Approximate values from a learned model for possibly hypothetical materials (not calculations).

hexagonal ordered Cd0.75Zn0.25 in P6_3/mmc / ML-r2SCAN / plasma energy 7.89 eV
rhombohedral ZrCrRuGe2 (zirconium chromium ruthenium germanide) in R-3m / ML-r2SCAN / plasma energy 2.71 eV
hexagonal intermetallic HfTa3 in P6_3/mmc / ML-r2SCAN / plasma energy 4.65 eV
ScIr2Ge2Si in I4/mmm / ML-r2SCAN / plasma energy 4.29 eV
monoclinic Sr3Pt2Ge4 (strontium platinum germanide) in C2/m / ML-r2SCAN / plasma energy 3.32 eV
orthorhombic intermetallic K2TlBi in Pbcm / ML-r2SCAN+rVV10 / plasma energy 0.74 eV
tetragonal intermetallic SrLaPt2 in P4/mmm / ML-r2SCAN / plasma energy 5.04 eV
monoclinic intermetallic Tb2YMn6Ir9 in Pc / ML-r2SCAN / plasma energy 2.25 eV
tetragonal SrRuNiGe2 (strontium ruthenium nickel germanide) in I-4m2 / ML-r2SCAN / plasma energy 3.77 eV
CaGa4Ge3RhAu in P-62m / ML-r2SCAN / plasma energy 4.43 eV
tetragonal intermetallic Ir2FePt in P4/mmm / ML-r2SCAN / plasma energy 5.06 eV
monoclinic Ac4Pd2O (actinium palladium oxide) in P2_1/m / ML-r2SCAN / plasma energy 2.18 eV
hexagonal Mn6GaAs4 (manganese gallium arsenide) in P-6m2 / ML-r2SCAN / plasma energy 2.27 eV
tetragonal NbSi23 (niobium silicide) in P4/mmm / ML-r2SCAN / plasma energy 1.82 eV
tetragonal Ti2AlNiPt2Ga2 in P-4m2 / ML-r2SCAN / plasma energy 2.80 eV
tetragonal intermetallic Ti2VRu9 in P4/mmm / ML-r2SCAN / plasma energy 5.45 eV
rhombohedral Sc8OSe4S3 in R-3m / ML-r2SCAN / plasma energy 2.39 eV
monoclinic intermetallic Fe2Ni5Pt4 in C2/m / ML-r2SCAN / plasma energy 4.71 eV
orthorhombic Sr8V3In16IrRh3Au in Amm2 / ML-r2SCAN / plasma energy 2.00 eV
orthorhombic intermetallic Sr6Pr4Cu2Ag in Pmmm / ML-r2SCAN / plasma energy 1.85 eV
orthorhombic intermetallic ScCu2Al5 in Immm / an ML model of the bands' velocities (r2SCAN, with PBEsol's spin-orbit correction) / ħω_p (r²SCAN) 4.61 eV
tetragonal CaBi4S5 (calcium bismuth sulfide) in I4/m / ML-r2SCAN+rVV10 / plasma energy 4.77 eV
hexagonal intermetallic LaY2Ga6 in P6/mmm / ML-r2SCAN / plasma energy 3.99 eV
triclinic intermetallic Hf2Ga2Pt in P1 / ML-r2SCAN / plasma energy 2.72 eV
rhombohedral Ba3RhPt6B2 (barium rhodium platinum boride) in R-3m / ML-r2SCAN / plasma energy 2.97 eV
AlNi6Bi2Pd3 in Pmn21 / ML-r2SCAN / plasma energy 3.18 eV
tetragonal Y9Zr3Cr2Ge2 (yttrium zirconium chromium germanide) in I-4 / ML-r2SCAN / plasma energy 1.22 eV
Ca3GdTi4O12 in Pm / ML-r2SCAN+U / plasma energy 1.73 eV
Au2SbTe2 in P-3m1 / ML-r2SCAN+rVV10 / plasma energy 5.53 eV
orthorhombic intermetallic ScAuAl4 in Cmcm / ML-r2SCAN / plasma energy 4.00 eV
monoclinic Ba4Ca2Y2Zn2Cu3 in Pm / ML-r2SCAN / plasma energy 1.83 eV
tetragonal Co4PdS4 (cobalt palladium sulfide) in I-42m / ML-r2SCAN / plasma energy 1.95 eV